Estimated by a model fitted to DFT

formula & method & work of separation [J/m2] \\
\hline
cubic NdB6(111) on a cubic V3Sn(100) substrate & estimated r²SCAN+rVV10 & 2.8 \\
cubic TbHg(110) on a bcc Cs(100) substrate & estimated r²SCAN+rVV10 & 0.7 \\